Output of a DFT surrogate for real and hypothetical materials (not first-principles results):

At the ML-DFT (r2SCAN) level, an Ag2GaCoO4(0001) slab (P-3m1) (from the bulk band edges) shows an ionization energy of 4.23 eV. At the ML-DFT (r2SCAN) level, Ga in Cu at 450 K shows a grain boundary segregation free energy of -0.23 eV. At the ML-DFT (r2SCAN) level, Y2WO6 (C2/c) (at 300 K) shows a κL (isotopically pure) of 3.3 W/m·K. At the ML-r2SCAN on a learned potential's paths level, Ca vacancy diffusion in Sr2CaWN4 (Fddd) (ion charge: 2, path: the easiest) shows a diffusion barrier of 2.44 eV. At the ML-DFT (r2SCAN) level, Ca2TiO4 (Fddd) shows an estimated band gap of 4.32 eV. At the ML-r2SCAN with HSE06 band edges level, Cr on the Mg site (Cr_Mg) in Ca2Mg2GeSi (P4mm) (in the growth that favours it most) (remark: further charges may be stable) shows a formation energy (EF = Eg/2) of 0.62 eV. According to ML-DFT (r2SCAN), Sc2MoO6 (P-31m) has a hole effective mass of 1.75 m0. According to ML-DFT (r2SCAN), a-SiO2–Al2O3–B2O3 (77.3 mol% SiO2, 11.7 mol% Al2O3, 11 mol% B2O3) (remark: a learned potential made the glass) has a static dielectric constant ε0 of 4.16. According to ML-hybrid DFT (HSE06), CuBS2 (I-42d) has an εs of 8.1. At the ML-r2SCAN+rVV10 level, DyMn2AgO7 (Pmm2) shows a ħω_p of 1.20 eV. At the ML-RPBE level, a TiZnGa(210) slab (Pnma) shows a RPBE adsorption energy of CO of -1.28 eV. According to ML-r2SCAN+rVV10, monoclinic Cu6Sn5 (110) on tetragonal ZnCN2 (110) (remark: this method failed a lab check) has a work of separation W_sep of 0.67 J m⁻². At the ML-HSE06 + SOC level, the In0.3125Ga0.6875As0.5625Sb0.4375/InAs interface (substrate: InP(001)) (remark: this method failed a lab check) shows a CBO (second layer − the first layer) of -0.46 eV. At the ML-DFT (r2SCAN) level, La3Zr3Sc3NiSn5Te3 (F-43m) shows a ħω_p of 1.62 eV. According to ML-r2SCAN, quasi-harmonic to first order, Zn2Si4AgAs7 (P1) has a r²SCAN orientation-averaged coefficient of linear thermal expansion at 300 K of 7.1 10⁻⁶/K. At the ML-r2SCAN+rVV10 level, Pd(AsF6)2 (P-1) shows a compression modulus of 24.8 GPa. At the ML-DFT (r2SCAN) level, Mg6In9Ag9Te8S16 (Pm) shows an average electron effective mass of 0.181 m0. At the ML-DFT (r2SCAN) level, Fe and N on each other's sites in Fe2N (Pnma) (charge: 0) shows a swap energy ΔE_swap for two nearby atoms of 5.03 eV. At the ML-r2SCAN+rVV10 level, amorphous Zr83Ni17 oxynitride with 51% N (remark: a learned potential made the glass) shows a Young's modulus of 146 GPa. At the ML-hybrid DFT (HSE06) level, Ra2AcIrO6 (C2/m) shows an estimated band gap of 1.26 eV. According to ML-r2SCAN+rVV10 with HSE06 band edges, Ni (111) on SnO2 (110) has a barrier height ΦBn of -0.07 eV. According to ML-DFT (r2SCAN), Ca5In9CuAgSn6 (I-4m2) has a ħω_p of 3.34 eV. At the ML-r2SCAN+rVV10 level, Al3Sc(111) on ZrO2(−111) (baddeleyite structure) (remark: this method failed a lab check) shows a work of separation W_sep of 1.21 J m⁻². According to ML-r2SCAN+rVV10, dilute substitutional B (B_P) in P (Cmce) has a solution energy E_sol (elemental solute reference) of 0.88 eV. At the ML-r2SCAN+rVV10 level, the Mo (111)/ML MoS2 junction shows a Wad (unrelaxed) of 2.12 J m⁻². At the ML-HSE06 + SOC level, the GaAsSb (Sb fraction 0.6875)/AlGaSb (Al fraction 0.4375) interface (substrate: In0.625Al0.375As(001)) (remark: this method failed a lab check) shows a CBO (second layer − the first layer) of 0.40 eV. At the ML-r2SCAN+rVV10 with HSE06 band edges level, vanadium on the Si site in SiS2 (Ibam) (remark: further charges may be stable) shows a (0/-) thermodynamic transition level above the valence band edge of 2.16 eV. At the ML-hybrid DFT (HSE06) level, Cu2GeO4 (Pnma) shows a formation energy from the elements of -1.11 eV per atom. At the ML-DFT-PBEsol level, the (301) surface of Al2MnGa2 (P4/mbm) shows an electron work function of 4.32 eV. According to ML-DFT (r2SCAN), a Zr2Mg4Bi3(10-10) slab (P6/mmm) has a surface formation energy of 0.44 J m⁻². At the ML-r2SCAN+rVV10 with HSE06 band edges level, N on P's site in SiP2 (Pbam) (in the growth that favours it most) (remark: further charges may be stable) shows a formation energy (EF = Eg/2) of 1.22 eV. At the ML-DFT (r2SCAN) level, K3NaSn4O6 (R3) shows an estimated band gap of 1.55 eV.